Estimates for ideal, clean interfaces

{"compound": "film of orthorhombic scandium monogermanide (001) on hexagonal dysprosium(10-11)", "method": "ML-r²SCAN+rVV10", "work of separation [J/m²]": 2.2}